Within ML-r2SCAN, Ca1 In4 La2 Sr1 (space group R-3m, rhombohedral) is found to have a shear modulus of 20 GPa.
Co2 Ge1 Sb1 Y1 (space group I4mm, tetragonal) was studied in ML-r2SCAN, where its ωp equals 3.8 eV.
Al2 O5 Ru1 (space group P21/c, monoclinic) was studied in ML-r2SCAN, where its formation energy from the elements equals -2.4 eV per atom.
O6 Rh3 Tl1 (space group P-1, triclinic) was studied in ML-r2SCAN, where its shear modulus equals 43 GPa.